All results below come from a machine-learned surrogate that estimates what the named method would give; none is a calculation or measurement. Some random noise has been added.

The surrogate HSE06 data give the pair binding energy for the nearest-neighbour configuration of the Ca_Ge substitutional defect and the F interstitial in SiGe, ordered as zinc blende (the real alloy is random) (remark: all defects neutral) as 2.1 eV.
This section concerns Zn substituting for Ge with one Zr atom in an interstitial position as its nearest neighbour in SiGe (F-43m), whose pairing energy (isolated neutral defects minus neutral pair, positive if bound) in surrogate HSE06 is 2.52 eV.
Estimated binding energy (neutral pair relative to its separate neutral parts, positive if bound) for Cu substituting for In and Ni at an interstitial site on neighbouring sites in InP (surrogate HSE06): 1.10 eV.
With the surrogate HSE06 functional, the defect-defect binding energy for an extra W atom between lattice sites and substitutional Nb on the Si site side by side in SiGe, ordered as zinc blende (the real alloy is random) (remark: all defects neutral) works out to 1.7 eV.
As for an interstitial Fe atom at the interface of LaRh3 (relaxed from COD 1539391) on Si(111) (remark: an idealized interface), the segregation energy per atom (most stable interface position minus a position inside the semiconductor) with surrogate r2SCAN comes out at -1.9 eV.
For a system consisting of substitutional Bi in the interfacial region of Ni3Si/Ge(001) (remark: an idealized interface), the surrogate r2SCAN segregation energy (best interface site versus semiconductor bulk, negative values favour pile-up) is -1.76 eV.
[surrogate r2SCAN+rVV10] The work of adhesion (energy per area to part the interface into relaxed surfaces, leaving the impurity where the energy is lower) for SiC(110) (zinc blende structure) covered first with Zr impurities at 3.2e14 cm⁻² and then with Au(111) (remark: this method failed its lab check) is 2.4 J/m².
Applied to a defect pair in θ-Al2O3 with a single S atom replacing O next to one Zn atom in place of a host Al atom (remark: all defects neutral), surrogate HSE06 gives the defect-defect binding energy as 1.41 eV.
According to surrogate r2SCAN, the best-site segregation energy (interface minus semiconductor interior) for S occupying one Si site at the Si(001) face beneath a layer of W (remark: an idealized interface) equals -1.8 eV.
The surrogate HSE06 data give the binding energy (separated minus paired, all defects neutral) for Fe on the Zn sublattice and P on the Te sublattice in adjacent positions in the zinc-blende ZnTe lattice as about 2.43 eV.
With surrogate HSE06, the pair stabilization energy (energy saved by combining two neutral defects into a neutral complex) for zinc-blende CdTe containing the Te monovacancy and the Ta_i defect as nearest neighbours is 2.17 eV.
For the relaxed work of separation (impurity left on the energetically preferred surface) of the K(110)-on-Hf-ended aluminium diboride-type HfB2(0001) interface carrying 10.9 atoms of F per square nanometre (remark: this method has passed no lab check, and failed one on pairs that react), surrogate r2SCAN+rVV10 yields 0.6 J/m².
Going by surrogate r2SCAN, the energy of segregation (dopant at the optimal interface site minus dopant in the semiconductor) for the Ge-on-Si substitution at the boundary between Si(111) and a film of Zr2Si (remark: an idealized interface) should be 0.0 eV.
If you need the segregation energy for the Cr_i defect at the SiGe(001) face beneath a layer of AuGa (relaxed from COD 9008926) (remark: an idealized interface), surrogate r2SCAN gives -1.1 eV.
For reference, the surrogate HSE06 neutral binding energy (referenced to the two isolated neutral defects, positive if pairing is favoured) for a complex of the B_i defect and Mg occupying one Si site at nearest-neighbour separation in silicon is about 4.5 eV.
If surrogate HSE06 is used for rock-salt MgO with one Cu atom in an interstitial position sitting right next to interstitial vanadium (remark: all defects neutral), the resulting pairwise binding energy is 2.49 eV.
The surrogate r2SCAN+rVV10 data give the interfacial work of separation (both surfaces relaxed, impurity retained by the one that binds it more strongly) for Mo(110) on tetragonal zirconia-type ZrO2(001) with 0.38 ML of B between them (remark: this method failed a lab check: a work of adhesion's change between two substrates) as 2.0 J/m².
The surrogate r2SCAN+rVV10 work of separation for YF3(111) (β-YF3 structure) covered first with 11.8 atoms of O per square nanometre and then with Ta(110) (remark: this method failed a lab check: a work of adhesion's change between two substrates) is about 0.7 J/m2.
